Output of a DFT surrogate for real and hypothetical materials (not simulated directly)

We ran ML-DFT (r2SCAN) on CaMgMo₆S₈ (P1) (at 300 K) and found that its polycrystalline lattice thermal conductivity (100 nm grain size) is 1.15 W/m·K. We ran ML-r²SCAN+rVV10 on AgScS₂ (Cc) (at 300 K) and found that its polycrystalline lattice thermal conductivity (100 nm grain size) is 1.01 W/m·K.